Ca2NCl in R-3m, T/K = 300
functional: ML-r2SCAN
percentage contribution of four-phonon processes to the scattering of heat-carrying phonons: 11

K2LiMnCl6 in R-3m, at 300 K
functional: ML-r2SCAN+rVV10
Cv-weighted anharmonic phonon linewidth as % of frequency: 7.9